About these data: all values are estimated by a machine-learned model of the named method and are neither calculated nor measured. Some random noise has been added.

Entry for the interface between Pt (111) and InTaO4 (-111) (wolframite type) containing 1/3 ML of hydrogen (remark: not checked against measurements): ML-r2SCAN work of separation = 0.6 J m-2.
Our ML-r2SCAN+rVV10 estimate of the relaxed work of separation (impurity left on the energetically preferred surface) for Ag (111) on SiO2 (001) (α-cristobalite structure) with 2.8e14 atoms/cm² of sulfur trapped beneath the film (remark: this method failed a lab check: a work of adhesion's change between two substrates) is 1.55 J m-2.
ML-r2SCAN | the CuPd (110)/PtCoO2 (11-20) (delafossite type) junction incorporating 8.7 nitrogen atoms per square nanometre (remark: not checked against measurements) | work of separation | 0.6 J m-2
Based on ML-r2SCAN, the relaxed film-substrate work of separation for the interface between Os (0001) and YF3 (001) (β-YF3 type) containing 13.8 atoms/nm² of sulfur (remark: not checked against measurements) is estimated at 0.0 J m-2.
For the work of separation (relaxed, with the impurity staying on whichever surface gives the lower energy) for the Pd (001)/HfO2 (111) (baddeleyite structure) boundary decorated with fluorine at 1.00 monolayer coverage (remark: not checked against measurements), the ML-r2SCAN value is 1.3 J m-2.
The ML-r2SCAN data give the interfacial work of separation (both surfaces relaxed, impurity retained by the one that binds it more strongly) for the Ir (001)/Li2SiO3 (100) (lithium metasilicate type) interface after the addition of 14.1 atoms of zirconium per square nanometre (remark: not checked against measurements) as about 0.7 J m-2.
